Estimates for ideal, clean interfaces

| Crystal | Method | Remark | Work of separation [J/m²] |
|---|---|---|---|
| RuAl (100) on top of SrCl2 (111) | estimated r2SCAN+rVV10 | this method failed a lab check: work of separation | 1 |
| Ni3Ge (110) on top of AlAs (110) | estimated r2SCAN+rVV10 | this method failed a lab check: work of separation | 2.8 |